ML estimates for real and hypothetical materials.

With ML-DFT (r2SCAN), we obtain for Y2Rh4Ni3Sb (P-4m2, #115) an ε″ (interband, 2 eV) of 21.9.
With ML-r2SCAN+rVV10, we obtain for InTaS2 (P6_3/mmc, #194) a ħω_p,min of 2.57 eV.
Calculations on NaZnTiO3(OH) (P2_12_12_1, #19) (at a temperature of 300 K) with ML-DFT (r2SCAN) yield a coherence contribution to lattice thermal conductivity in percent of 25.2.
Calculations on ScPt2Bi4 (R-3m) with ML-r2SCAN+rVV10 yield a lowest plasmon energy ħω_pl of 13.9 eV.
With ML-DFT (r2SCAN), we obtain for BaCaSc2In (I-4m2, #119) a single-crystal elastic constant C13 of 18 GPa.
Calculations on Zr4GeSiCo2 (P-6m2, #187) with ML-DFT (r2SCAN) yield a dip position in the reflection spectrum of 489 nm.
With ML-DFT (r2SCAN), we obtain for Sr8Mg2Zr6ZnNi (Pmmm, #47) an ε″ (interband, 0.75 eV) of 38.6.
With ML-DFT (r2SCAN), we obtain for ordered Cd0.5Zn0.5S (P-4m2, #115) a largest energy harvesting figure of merit e31,f²/ε of 0.94 GPa.